Machine-learning estimates for known or invented materials.

compound & space group & functional & electronic part of the relative permittivity at the r²SCAN level \\
\hline
CeSmMo3O12 & R-3c, #167 & ML-DFT (r2SCAN) & 3.31 \\
BaMg2Be2H10 & P2_12_12_1, #19 & ML-DFT (r2SCAN) & 3.75 \\